Co2Si on N-terminated diamond(001) was studied in ML-r2SCAN with HSE06 band edges (remark: this method failed a lab check), where its Schottky barrier to the conduction band equals 3.2 eV.
an YPt2 contact on Si (110) was studied in ML-r2SCAN with HSE06 band edges (remark: this method failed a lab check), where its Schottky barrier to the conduction band equals 0.6 eV.
Zr2Ni on c-BN(110) was studied in ML-r2SCAN with HSE06 band edges (remark: this method failed a lab check), where its Schottky barrier to the conduction band equals 3.2 eV.
Within ML-r2SCAN with HSE06 band edges, an Au2Ga contact on GaN (000-1) (remark: this method failed a lab check) is found to have a Schottky barrier to the conduction band of 1.3 eV.
Within ML-r2SCAN with HSE06 band edges, a Sc5Sn3 contact on Ge (001) (remark: this method failed a lab check) is found to have a Schottky barrier to the conduction band of 0.3 eV.
an Au2Bi contact on GaP (110) was studied in ML-r2SCAN with HSE06 band edges (remark: this method failed a lab check), where its Schottky barrier to the conduction band equals 1.4 eV.
Within ML-r2SCAN with HSE06 band edges, V5Si3 on diamond(001) (remark: this method failed a lab check) is found to have a Schottky barrier to the conduction band of 4.0 eV.
a Mg2Y contact on AlGaSb2 (001) was studied in ML-r2SCAN with HSE06 band edges (remark: this method failed a lab check), where its Schottky barrier to the conduction band equals 0.2 eV.
a NbRh contact on BP (001) was studied in ML-r2SCAN with HSE06 band edges (remark: this method failed a lab check), where its Schottky barrier to the conduction band equals 1.2 eV.
Within ML-r2SCAN with HSE06 band edges, a ScRh3 contact on InGaP2 (001) (remark: this method failed a lab check) is found to have a Schottky barrier to the conduction band of 0.7 eV.
Within ML-r2SCAN with HSE06 band edges, Ti2Ga3 on c-BN(001) (remark: this method failed a lab check) is found to have a Schottky barrier to the conduction band of 3.0 eV.
Within ML-r2SCAN with HSE06 band edges, a ZrGa contact on AlN (0001) (remark: this method failed a lab check) is found to have a Schottky barrier to the conduction band of 2.3 eV.
Within ML-r2SCAN with HSE06 band edges, a ZrOs contact on InAlP2 (001) (remark: this method failed a lab check) is found to have a Schottky barrier to the conduction band of 0.9 eV.
Within ML-r2SCAN with HSE06 band edges, a Hf2Ga3 contact on Si (001) (remark: this method failed a lab check) is found to have a Schottky barrier to the conduction band of 0.3 eV.
a TaGe2 contact on Ge (110) was studied in ML-r2SCAN with HSE06 band edges (remark: this method failed a lab check), where its Schottky barrier to the conduction band equals 0.6 eV.
PtBi on SiGe(001) was studied in ML-r2SCAN with HSE06 band edges (remark: this method failed a lab check), where its Schottky barrier to the conduction band equals 0.8 eV.
Within ML-r2SCAN with HSE06 band edges, a NiSb2 contact on AlN (0001) (remark: this method failed a lab check) is found to have a Schottky barrier to the conduction band of 2.2 eV.
a MoIr3 contact on InAlAs2 (001) was studied in ML-r2SCAN with HSE06 band edges (remark: this method failed a lab check), where its Schottky barrier to the conduction band equals 0.6 eV.
Within ML-r2SCAN with HSE06 band edges, a Re2P contact on 3C-SiC (110) (remark: this method failed a lab check) is found to have a Schottky barrier to the conduction band of 0.5 eV.
Within ML-r2SCAN with HSE06 band edges, Zr on SiGe(001) (remark: this method failed a lab check) is found to have a Schottky barrier to the conduction band of 0.4 eV.
Within ML-r2SCAN with HSE06 band edges, a TiZn2 contact on AlGaN2 (000-1) (remark: this method failed a lab check) is found to have a Schottky barrier to the conduction band of 1.7 eV.
Within ML-r2SCAN with HSE06 band edges, ScSe on GaSb(001) (remark: this method failed a lab check) is found to have a Schottky barrier to the conduction band of 0.5 eV.
Within ML-r2SCAN with HSE06 band edges, NbGa3 on Ga2AsP(110) (remark: this method failed a lab check) is found to have a Schottky barrier to the conduction band of 1.0 eV.
Within ML-r2SCAN with HSE06 band edges, a V2C contact on BeTe (110) (remark: this method failed a lab check) is found to have a Schottky barrier to the conduction band of 1.5 eV.